{"compound": "NaYSn2As2", "space_group": "Pnnm", "system": "(031) surface", "method": "ML-r2SCAN+rVV10", "surface energy [J/m²]": 0.72}
{"compound": "Mg7Zn16GeSe24", "space_group": "Pm", "system": "(10-1) surface", "method": "ML-r2SCAN", "surface energy [J/m²]": 0.40}
{"compound": "rhombohedral LaCa2B6 (01-12) surface", "space_group": "R-3m", "method": "ML-r2SCAN", "surface energy [J/m²]": 1.09}
{"compound": "ThTcCo3", "space_group": "P-6m2", "system": "(0001) surface", "method": "ML-r2SCAN", "surface energy [J/m²]": 1.96}
{"compound": "Ti2C2Nb2N3", "space_group": "P-3m1", "system": "(0001) surface", "method": "ML-r2SCAN", "surface energy [J/m²]": 0.52}
{"compound": "tetragonal In2AsS (110) surface", "space_group": "P4/mmm", "method": "ML-r2SCAN", "surface energy [J/m²]": 0.33}
{"compound": "YRh6Ga5", "space_group": "Cmmm", "system": "(511) surface", "method": "ML-r2SCAN", "surface energy [J/m²]": 1.44}
{"compound": "hexagonal ZrV2N2 (0001) surface", "space_group": "P63/mmc", "method": "ML-PBEsol", "surface energy [J/m²]": 2.68}
{"compound": "trigonal Mg4SnB2 (01-11) surface", "space_group": "P-3m1", "method": "ML-r2SCAN", "surface energy [J/m²]": 0.84}
{"compound": "tetragonal MgGa2SiN4 (102) surface", "space_group": "I-42m", "method": "ML-r2SCAN+rVV10", "surface energy [J/m²]": 2.40}
{"compound": "SrAl(YO3)F2", "space_group": "P-62c", "system": "(11-24) surface", "method": "ML-r2SCAN", "surface energy [J/m²]": 1.08}
{"compound": "orthorhombic NaRhGeO4 (012) surface", "space_group": "Pmmn", "method": "ML-r2SCAN", "surface energy [J/m²]": 1.28}
{"compound": "SrTi2O4", "space_group": "P21/m", "system": "(201) surface", "method": "ML-r2SCAN", "surface energy [J/m²]": 0.89}
{"compound": "cubic ZrOsTe (331) surface", "space_group": "F-43m", "method": "ML-r2SCAN+rVV10", "surface energy [J/m²]": 1.82}
{"compound": "tetragonal Nb5Fe4P4 (112) surface", "space_group": "I4/m", "method": "ML-r2SCAN", "surface energy [J/m²]": 2.15}
{"compound": "monoclinic C12H8O2N4 (20-1) surface", "space_group": "C2/m", "method": "ML-r2SCAN+rVV10", "surface energy [J/m²]": 0.15}
{"compound": "Mg(BF4)2", "space_group": "Cm", "system": "(110) surface", "method": "ML-r2SCAN+rVV10", "surface energy [J/m²]": 0.28}
{"compound": "tetragonal Ta6MoN7 (102) surface", "space_group": "P4/nmm", "method": "ML-r2SCAN+rVV10", "surface energy [J/m²]": 2.90}
{"compound": "rhombohedral Ti13Cu8Al9 (10-17) surface", "space_group": "R3m", "method": "ML-r2SCAN", "surface energy [J/m²]": 2.02}
{"compound": "tetragonal CaSm2FeS5 (001) surface", "space_group": "I4/mcm", "method": "ML-r2SCAN", "surface energy [J/m²]": 0.65}
{"compound": "monoclinic Eu2Po4O11 (100) surface", "space_group": "C2/c", "method": "ML-r2SCAN", "surface energy [J/m²]": 0.57}
{"compound": "tetragonal RuPdPt4 (100) surface", "space_group": "P4/mmm", "method": "ML-r2SCAN", "surface energy [J/m²]": 2.16}
{"compound": "tetragonal NbAu4 (110) surface", "space_group": "I4/m", "method": "ML-r2SCAN", "surface energy [J/m²]": 1.29}
{"compound": "tetragonal Ti16NbAl7Fe40B16 (110) surface", "space_group": "P4/mbm", "method": "ML-r2SCAN", "surface energy [J/m²]": 2.87}
{"compound": "orthorhombic Ni2C (102) surface", "space_group": "Pbcn", "method": "ML-r2SCAN", "surface energy [J/m²]": 2.00}
{"compound": "triclinic LuIn24Ga7N32 (-111) surface", "space_group": "P1", "method": "ML-r2SCAN", "surface energy [J/m²]": 1.47}
{"compound": "orthorhombic Cs2As2S6 (031) surface", "space_group": "Immm", "method": "ML-r2SCAN", "surface energy [J/m²]": 0.13}
{"compound": "cubic Mg4Ir7P6 (211) surface", "space_group": "Im-3m", "method": "ML-r2SCAN", "surface energy [J/m²]": 1.36}
{"compound": "tetragonal Ca3U2Zn2Ge4O18 (110) surface", "space_group": "I-4", "method": "ML-r2SCAN+U", "surface energy [J/m²]": 0.99}
{"compound": "Zr4Pt", "space_group": "I4/mmm", "system": "(100) surface", "method": "ML-r2SCAN", "surface energy [J/m²]": 1.81}
{"compound": "rhombohedral Fe6InGe (10-14) surface", "space_group": "R-3m", "method": "ML-r2SCAN", "surface energy [J/m²]": 1.67}
{"compound": "cubic AgIn2S4 (211) surface", "space_group": "Fd-3m", "method": "ML-r2SCAN", "surface energy [J/m²]": 0.38}